However they are worded, all statements below give machine-learned estimates of the named method's results, not calculations or measurements. Some random noise has been added.

The ML-predicted DFT-r2SCAN number for the dopant segregation energy of the selenium-on-Ge substitution in the interfacial region of Y<sub>3</sub>Si<sub>5</sub> (AlB2 type with ordered vacancies)/Ge(001) (remark: an idealized interface) is -3.6 eV.
For interstitial zirconium attached to a monovacancy with two P substituted in its first shell in diamond cubic silicon, we find the ML-predicted DFT-HSE06 incremental binding energy (separate cluster and interstitial minus the combined complex, all neutral) to be about 3.0 eV.
Our ML-predicted DFT-HSE06 estimate of the binding energy Eb (energy released on pairing) for neutral pair from neutral constituents for an interstitial aluminum atom complexed with carbon on the zinc site in zinc telluride is about 3.1 eV.
With exchange and correlation described by ML-predicted DFT-HSE06, the complex binding energy for neutral defects (positive if bound) for the complex formed by molybdenum substituting for hafnium and an interstitial titanium atom (Mo_Hf–Ti_i) in hafnium(IV) silicate (I41/amd, #141) is about 5.9 eV.
ML-predicted DFT-HSE06 binding energy (positive if they attract) (between neutral defects) for Zr on Ge's site next to interstitial Nb in diamond-cubic Ge (Fd-3m): 1.57 eV.
The ML-predicted DFT-HSE06 value of the Eb for neutral pair from neutral constituents (energy cost of separating the pair) for the (C(O) + Wᵢ) complex in anatase TiO₂ (#141) is 4.4 eV.
The ML-predicted DFT-HSE06 data give the pair binding energy (positive = bound) for neutral defects for Bi incorporated on the C sublattice neighboring Au in an interstitial position in 4H-carborundum as 2.12 eV.
The ML-predicted DFT-r2SCAN result for the bulk-to-interface segregation energy of the nitrogen-on-Si substitution at an interface site in the Ta<sub>2</sub>Si (CuAl2 type)/SiGe(001) stack (remark: an idealized interface) is -2.9 eV.
In the ML-predicted r2SCAN+rVV10 description of the interface between Pb(111) and Ta-terminated 211 MAX-structured Ta<sub>2</sub>AlC(0001) containing 8.2e14 sulfur atoms per square centimetre (remark: this method has passed no lab check, and failed one on pairs that react), the relaxed interfacial work of separation is 0.69 J/m^2.
In the case of the YZn (relaxed from COD 1541248)/Si(001) interface with substitutional boron on the Si site (remark: an idealized interface), the segregation energy (dopant energy at the best interface site minus that inside the semiconductor) from ML-predicted DFT-r2SCAN is -1.0 eV.
In the ML-predicted DFT-HSE06 description of interstitial sodium trapped by a vacant site bordered by two P in substitutional positions in diamond-cubic germanium (remark: all defects neutral), the interstitial-to-cluster binding energy is about 1.88 eV.
Estimated minimum segregation energy (interface minus semiconductor interior, at the most favourable site) for the Nb_i defect in the interfacial region of ScSi (CrB type)/Ge(110) (remark: an idealized interface) (ML-predicted DFT-r2SCAN): about -3.6 eV.
